1. CsLaBe₆Pd₃Se₁₁ in P4₂/mmc, No. 131: ML-DFT (r2SCAN) transverse sound speed 2.32 km/s
2. V₃Ru₄Ag in R3̄m, No. 166: ML-DFT (r2SCAN) mean interband ε2 from 800 to 2500 nm 53.7
3. Tl₂SnTe₃ in Pnma, No. 62, evaluated at temperature T = 300 K: ML-DFT (r2SCAN) tunnelling percent of conductivity 27.3
4. (101)-oriented BaZn₂Mg₂ surface in I4/mmm, No. 139: ML-r2SCAN+rVV10 tensile surface stress averaged over directions 0.48 N/m
5. PuCu₅Pt₂ in Fmm2, No. 42: ML-DFT (r2SCAN) reflectance (550 nm) 56.8 %
6. SrInZn₂Ga₂ in P4/mbm, No. 127: ML-DFT (r2SCAN) reflectance (550 nm) 67.5 %
7. CaAgPd₂Al₂ in R3m, No. 160: ML-DFT (r2SCAN) width of hyperbolic range 0.000 eV
8. YHfC₂ in Cccm, No. 66: ML-r2SCAN+rVV10 cohesive energy 7.26 eV/atom
9. AgAlAs₂O₇ in C2, No. 5: ML-DFT (r2SCAN) predicted gap slope with log volume -1.78 eV
10. TiMn₂Al₄ in I4/mmm, No. 139: ML-DFT (r2SCAN) transverse sound speed 4.41 km/s
11. Ta₂Sc in Cmcm, No. 63: ML-DFT (r2SCAN) reflectance (550 nm) 53.0 %
12. Bi2Pt4GaGe3 in P-4m2: ML-DFT (r2SCAN) Young's modulus 70 GPa